Estimates for ideal, clean interfaces

P63/mmc NiAs(10-11) on P6/mmm YSi2(10-11)
functional: surrogate r²SCAN+rVV10
separation work: 2.14 J m-2